| formula | method | interfacial energy σ [J m-2] |
|---|---|---|
| Zr6FeAl2/Cd2SeTe (110) metal-semiconductor junction | ML-r2SCAN | -0.15 |
| PtSn4/6H-SiC (000-1) metal-semiconductor junction | ML-r2SCAN | 1.58 |
| V3Sn on CdZnTe2(001) | ML-r2SCAN | 0.94 |
| Hf5Si3/Si (111) metal-semiconductor junction, with N segregated at the interface | ML-r2SCAN | 0.32 |
| ZrSi/ZnTe (001) metal-semiconductor junction | ML-r2SCAN | 0.71 |
| OsO2/InAlAs2 (110) metal-semiconductor junction | ML-r2SCAN | -3.22 |
| Zr2Pd/Ge (100) metal-semiconductor junction | ML-r2SCAN | -0.46 |
| Mo2B on InAs(001) | ML-r2SCAN | 1.52 |